These notes report only estimates from a machine-learned model of what the named methods would give, not calculations or measurements. Some random noise has been added.

The relaxed separation work obtained with ML-r2SCAN+rVV10 for a layer of Ir(111) on a substrate of MoB2(01-12) (rhombohedral MoB2 structure) with S at a dose of 8.1e14 cm^-2 sandwiched between them (remark: this method has passed no lab check, and failed one on pairs that react) is 0.9 J/m2.
The table lists the ML-r2SCAN+rVV10 relaxed adhesion energy (work per area to split the interface, minimized over which surface keeps the impurity) for the Sn(100)/matlockite-type LaOBr(001) interface with C at an areal density of 13.6 nm^-2 (remark: this method failed a lab check: a work of adhesion's change between two substrates) as 0.2 J/m².
The relaxed work of adhesion for Cu(111) in contact with MoO2(-101) (tugarinovite structure) across an interface containing 9.9 atoms of O per square nanometre (remark: not checked against measurements), according to ML-r2SCAN, is 1.7 J/m².
At the ML-r2SCAN level, the separation energy per unit area (after relaxation, impurity kept on the side that minimizes the energy) for Fe2P-type Pd2Si(11-21) coated with Sb(0001), with an amount of O equivalent to 0.57 ML at the boundary (remark: not checked against measurements) is about 0.38 J/m2.
With exchange and correlation described by ML-r2SCAN, the relaxed work of adhesion for an overlayer of RuAl(110) on VC(001) (rock salt structure) with B at 0.17 monolayer coverage at the buried interface (remark: not checked against measurements) is 2.7 J/m².
ML-r2SCAN | TiAl(101) bonded to TaN-ended ε-Fe2N-type Ta2N(11-21) with Cr at a dose of 7.8e14 cm^-2 in between (remark: not checked against measurements) | relaxed interfacial work of separation | 3.7 J/m2
Q: What is the ML-r2SCAN+rVV10 relaxed separation work (lower of the values for leaving the impurity on the film or on the substrate) for the Nb(110)/Ta-ended tungsten carbide-type TaN(0001) boundary decorated with H at a coverage of 1 ML (remark: this method has passed no lab check, and failed one on pairs that react)? A: about 3.2 J/m2.
Density functional theory with ML-r2SCAN puts the relaxed film-substrate work of separation for a film of Rh(001) on ZrSiO4(101) (zircon structure) with 1.3e15 atoms/cm² of Ti at the interface (remark: not checked against measurements) at about 2.19 J/m².
Next is Pt3Sn(111)/rutile-type MgF2(101) with a sheet density of 8.9e14 Cl atoms per cm² between film and substrate (remark: not checked against measurements), where ML-r2SCAN puts the interfacial work of separation at about 0.1 J/m².
ML-r2SCAN+rVV10 predicts the relaxed separation energy per unit area for the Cu(001)/B-ended TaB2(0001) (aluminium diboride structure) interface with 11.4 atoms of Cl per square nanometre (remark: this method has passed no lab check, and failed one on pairs that react) to be 0.8 J/m².
We report the ML-r2SCAN+rVV10 separation energy per unit area (after relaxation, impurity kept on the side that minimizes the energy) for the Au(111)/Ti-ended TiB2(0001) (aluminium diboride structure) stack with Al at a coverage of 1 ML between the layers (remark: this method has passed no lab check, and failed one on pairs that react) as about 3.0 J/m2.
The table lists the ML-r2SCAN film-substrate work of separation (including relaxation, with the impurity remaining on the surface where it is more stable) for rutile-type TiO2(101) coated with Pd(111), with 6.0 Mg atoms per square nanometre at the boundary (remark: not checked against measurements) as 1.7 J/m2.
For Al3Sc(111) in contact with Ta2C(01-11) (anti-CdI2 structure) across an interface containing S at a coverage of 0.29 ML (remark: this method has passed no lab check, and failed one on pairs that react), the ML-r2SCAN+rVV10 relaxed work of separation is 1.12 J/m2.
Question: For Ti(0001) on Sr-ended orthorhombic perovskite-type SrHfO3(010) with 4.0e14 O atoms per square centimetre between them (remark: not checked against measurements), what is the relaxed work of separation (cost per unit area of detaching the film, with the impurity on the more favourable face) in ML-r2SCAN? Answer: 1.7 J/m2.
System: an overlayer of Pd(001) on wolframite-type InTaO4(-111) with Mg at 0.67 monolayer coverage at the buried interface (remark: this method failed a lab check: a work of adhesion's change between two substrates); functional: ML-r2SCAN+rVV10; relaxed separation work: 2.2 J/m².
